Estimated by a model fitted to DFT

formula & method & work of separation (WoS) [J/m2] \\
\hline
Ag$_{2}$SO$_{4}$ (011) (Fddd) with an Ag$_{2}$O (110) (Pn$\bar{3}$m) overlayer & ML-estimated r2SCAN+rVV10 & 1.09 \\
As (0001) (R$\bar{3}$m) with a V$_{3}$Si (100) (Pm$\bar{3}$n) overlayer & ML-estimated r2SCAN+rVV10 & 2.51 \\